Estimates for ideal, clean interfaces

Task: estimate the ML-estimated r²SCAN+rVV10 result for a film of monoclinic Ni3Sn4 (001) on cubic Fe (111).
Answer: separation work 3.02 J/m²

Task: estimate the ML-estimated r²SCAN+rVV10 result for a film of hexagonal V2AlC (0001) on hexagonal MoC (11-20).
Answer: separation work 5.88 J/m²

Task: estimate the ML-estimated r²SCAN+rVV10 result for a film of hexagonal Co (10-10) on CrSi2-type TaGe2 (10-11).
Answer: separation work 3.46 J/m²

Task: estimate the ML-estimated r²SCAN+rVV10 result for a film of tetragonal InGaAs2 (100) [zincblende (110)] on tetragonal AgAlS2 (101).
Answer: separation work 0.82 J/m²